A fitted model's guesses for possibly hypothetical materials (not calculations).

ML-r2SCAN with HSE06's shift run on amorphous Ge0.22Sb0.12Te0.54Se0.12 (remark: a learned potential made the glass; this method failed a lab check) finished: estimated Tauc gap = 0.68 eV
ML-DFT (r2SCAN) run on amorphous Ge33Se53Ga14 (remark: a learned potential made the glass) finished: ε(0) = 16.0
ML-DFT (r2SCAN) run on Ga3SbS3 (space group #186) finished: high-frequency dielectric constant ε_∞ (r2SCAN) = 7.39
an ML model of a dielectric-dependent hybrid + spin-orbit coupling run on interface of Y0.5La0.5ScO3 with Ba0.5Sr0.5Zr0.5Ge0.5O3, pseudomorphic on KNbO3(001) (remark: this method failed a lab check) finished: conduction-band offset (Ba0.5Sr0.5Zr0.5Ge0.5O3 minus La0.5Y0.5ScO3) = -0.23 eV